Estimates from a network trained on simulations:

| Formula | Space group | Method | Estimated offset of the absorption onset above the band gap [eV] |
|---|---|---|---|
| Sb₂TeS₅ | Cmcm | ML-r²SCAN shifted to the HSE06 gap + SOC | 0.09 |